Learned estimates of DFT results for materials that may not exist (not simulated directly).

When the (110) surface of Mo$_{4}$SiO$_{8}$ [No. 216] is calculated with ML-DFT (r2SCAN), the surface energy is 1.43 J/m2. We ran ML-DFT (r2SCAN) on Ba2Hg(BO3)2 [Pbcn] and found that its hole effective mass m$_{h}$* is 3.01 m_0. We ran ML-r2SCAN, quasi-harmonic to first order on CaSrF$_{4}$ [No. 2] and found that its average linear CTE at 300 K (r2SCAN) is 19.0 10⁻⁶/K. When Ca3NbSe4 [Pmmm] is calculated with ML-r2SCAN+rVV10, the E$_{f}$ is -1.86 eV per atom.